Approximate values from a learned model for materials that may not exist:

orthorhombic HfSi(001) on a cubic CdTe(110) substrate was studied in ML-r²SCAN+rVV10 with HSE06 band edges (remark: this method failed a lab check), where its Schottky barrier height for electrons equals 0.16 eV.

orthorhombic YGe(001) on a cubic SiC2N4(100) substrate was studied in ML-r²SCAN+rVV10 with HSE06 band edges (remark: this method failed a lab check), where its Schottky barrier height for electrons equals 2.47 eV.

monoclinic Pt5Se4(001) on a cubic GaN(100) substrate was studied in ML-r²SCAN+rVV10 with HSE06 band edges (remark: this method failed a lab check), where its Schottky barrier height for electrons equals 1.19 eV.

P63/mmc Tm(0001) on P63/mmc Na3P(0001) was studied in ML-r²SCAN+rVV10 with HSE06 band edges (remark: this method failed a lab check; 4f levels left out), where its Schottky barrier height for electrons equals -0.32 eV.

Within ML-r²SCAN+rVV10 with HSE06 band edges, tetragonal Ir3Si(001) on an orthorhombic Zn2SnO4(010) [spinel (110)] substrate (remark: this method failed a lab check) is found to have a Schottky barrier height for electrons of 0.38 eV.

hexagonal Zn(0001) on a cubic MgO(100) substrate was studied in ML-r²SCAN+rVV10 with HSE06 band edges (remark: this method failed a lab check), where its Schottky barrier height for electrons equals 3.48 eV.

Within ML-r²SCAN+rVV10 with HSE06 band edges, tetragonal CoPt(101) on a trigonal GaPO4(0001) substrate (remark: this method failed a lab check) is found to have a Schottky barrier height for electrons of 2.57 eV.

Im-3m Li(110) on P63mc AlN(11-20) was studied in ML-r²SCAN+rVV10 with HSE06 band edges (remark: this method failed a lab check), where its Schottky barrier height for electrons equals 2.41 eV.

Within ML-r²SCAN+rVV10 with HSE06 band edges, hexagonal AuSn(10-10) on a tetragonal CaHI(001) substrate (remark: this method failed a lab check) is found to have a Schottky barrier height for electrons of 1.46 eV.

tetragonal TiAl3(001) on a cubic SrTiO3(100) substrate was studied in ML-r²SCAN+rVV10 with HSE06 band edges (remark: this method failed a lab check), where its Schottky barrier height for electrons equals 0.25 eV.

Within ML-r²SCAN+rVV10 with HSE06 band edges, cubic PdCu3(100) on an orthorhombic RuP2(101) substrate (remark: this method failed a lab check) is found to have a Schottky barrier height for electrons of 0.53 eV.

cubic Nb(110) on a tetragonal CdSiAs2(110) substrate was studied in ML-r²SCAN+rVV10 with HSE06 band edges (remark: this method failed a lab check), where its Schottky barrier height for electrons equals 0.49 eV.

Pm-3m MgAu(110) on R-3m KLaTe2(0001) was studied in ML-r²SCAN+rVV10 with HSE06 band edges (remark: this method failed a lab check), where its Schottky barrier height for electrons equals 1.90 eV.

Within ML-r²SCAN+rVV10 with HSE06 band edges, Fm-3m ZrN(100) on I-43d Bi4Si3O12(100) (remark: this method failed a lab check) is found to have a Schottky barrier height for electrons of 1.82 eV.

Within ML-r²SCAN+rVV10 with HSE06 band edges, tetragonal IrO2(110) on a rhombohedral Ba3W2O9(01-12) substrate (remark: this method failed a lab check) is found to have a Schottky barrier height for electrons of 2.56 eV.

Within ML-r²SCAN+rVV10 with HSE06 band edges, cubic Au(110) on a cubic Rb2S(110) substrate (remark: this method failed a lab check) is found to have a Schottky barrier height for electrons of 1.13 eV.